Estimated by a model fitted to DFT

Q: What does surrogate r2SCAN+rVV10 give for Pnma BaCeO3(001) on R-3m KBiS2(10-14)?
A: The W_sep is 0.68 J m⁻².